Learned estimates of DFT results (not calculations):

ML-r2SCAN+rVV10 gives V_O⁰ in AgYO2 in P-421m (O-rich conditions) a ΔE_f of 3.9 eV.